Learned estimates of DFT results for known or invented materials.

[ML-r2SCAN with HSE06 band edges] trigonal Al5B3As5P3 (space group P3m1), V_As (remark: further charges may be stable): (0/−) level relative to the valence band maximum = 1.02 eV
[ML-r2SCAN with HSE06 band edges] Hf4CuSi4–6H-SiC(0001) interface (remark: this method failed a lab check): E_c − E_F at the interface = 0.74 eV
[ML-HSE06 with spin–orbit coupling] Al0.75In0.25As/AlAs0.3125P0.625Sb0.0625, strained to InP (001) (remark: this method failed a lab check): electron barrier from In0.25Al0.75As into AlAs0.3125P0.625Sb0.0625 = -0.44 eV
[ML-DD-RSH-CAM] triclinic SrWON2 (space group P1), Te_N (remark: further charges may be stable): (+/0) level relative to the valence band maximum = 1.51 eV
[ML-r2SCAN] monoclinic RbVC2(FC4)·3H2O (space group P2_1): effective hole mass = 30.0 m₀
[ML-HSE06 with spin–orbit coupling] Ga0.5In0.5As/Mg0.5625Cd0.4375S, strained to GaAs (001) (remark: this method failed a lab check): hole barrier from In0.5Ga0.5As into Cd0.4375Mg0.5625S = 2.09 eV
[ML-BEEF-vdW, on RPBE's structures] orthorhombic PuMo7 (001) surface (space group Immm): BEEF-vdW adsorption energy of CO = -1.94 eV
[ML-r2SCAN on a learned potential's paths] monoclinic AgSn2F6 (space group C2/m), Ag_i migration, path: the easiest: activation barrier for hopping = 0.23 eV
[ML-r2SCAN+rVV10] (Zr0.57Hf0.34Si0.09)O2 glass (remark: a learned potential made the glass): energy of formation ΔE_f = -3.62 eV atom⁻¹
[ML-r2SCAN+rVV10] WSi2(101)/Mo(110) interface (remark: this method failed a lab check): reversible work per unit area to separate the interface into two free surfaces = 4.53 J/m²
[ML-r2SCAN] orthorhombic SrGe2 (013) surface (space group Pnma), from the bulk band edges: valence band maximum below the vacuum level = 3.75 eV
[ML-r2SCAN with HSE06's shift] lanthanum silicon magnesium boron oxide glass (La0.46Si0.26Mg0.18B0.1O1.54) (remark: a learned potential made the glass; this method failed a lab check): predicted Tauc optical gap = 5.95 eV